Q: What does ML-r²SCAN give for ErAuO3 in Pnma (remark: 4f levels left out)?
A: The estimated band gap E<sub>g</sub> is 1.84 eV.

Task: estimate the ML-r²SCAN result for the HfAl<sub>4</sub>N<sub>4</sub> (201) surface in C2/m, no. 12.
Answer: γ<sub>surf</sub> 1.59 J m⁻²

Task: estimate the ML-r²SCAN result for Ta<sub>5</sub>Fe<sub>17</sub>GeBi in I4mm, no. 107.
Answer: estimated band gap E<sub>g</sub> 0.00 eV

Task: estimate the ML model of the study of a defect (r2SCAN, against HSE06's band edges, with one trapped carrier's self-interaction removed) result for the point defect Cr<sub>Al</sub> in ordered In<sub>0.25</sub>Al<sub>0.75</sub>As in P-43m, no. 215 (remark: further charges may be stable).
Answer: formation energy of the defect with the Fermi level at mid-gap, under growth conditions that favour it 1.30 eV

Q: What does ML-HSE06 give for LaSCl in I4/mmm, no. 139?
A: The ε<sub>∞</sub> is 4.90.

Q: What does ML-r²SCAN give for the Fe–Y antisite pair in Y<sub>6</sub>Al<sub>5</sub>Fe<sub>5</sub>O<sub>24</sub> in P3<sub>2</sub>, no. 145 (charge: 0)?
A: The close anti-site pair energy is 2.20 eV.

Task: estimate the ML-r²SCAN result for Hf<sub>4</sub>SiN<sub>3</sub> in Pm-3m, no. 221.
Answer: α<sub>V</sub>/3 at 300 K 7.9 ppm/°C

Q: What does ML-r²SCAN give for YAuSi<sub>10</sub> in Pmmm, no. 47?
A: The estimated band gap E<sub>g</sub> is 0.00 eV.

Q: What does ML-r2SCAN+rVV10 give for K<sub>2</sub>Li<sub>2</sub>GeSe<sub>4</sub> in C2, no. 5?
A: The average electron effective mass is 0.67 mₑ.

Task: estimate the ML-r2SCAN with HSE06's shift result for amorphous Si<sub>17.3</sub>Ti<sub>9</sub>Nb<sub>3.7</sub>Ga<sub>3.3</sub>O<sub>66.7</sub> (remark: a learned potential made the glass; this method failed a lab check).
Answer: estimated Tauc band gap 4.58 eV

Q: What does ML-r²SCAN give for TaW<sub>2</sub>Au in P4/nmm, no. 129?
A: The estimated band gap E<sub>g</sub> is 0.00 eV.

Q: What does ML-r²SCAN give for amorphous Pb<sub>27.8</sub>Al<sub>17.8</sub>O<sub>54.4</sub> (remark: a learned potential made the glass)?
A: The zero-frequency dielectric constant is 15.9.